orthorhombic SrSi6N8 (110) covered by tetragonal InGaSb2 (001) [zincblende (100)], coincidence cell 2 / ML-r2SCAN+rVV10 with HSE06 band edges / ΔEv (film relative to the substrate) 2.2 eV
rhombohedral Ba2NF (10-14) covered by cubic PbS (100) / ML-r2SCAN+rVV10 with HSE06 band edges / ΔEv (film relative to the substrate) 0.4 eV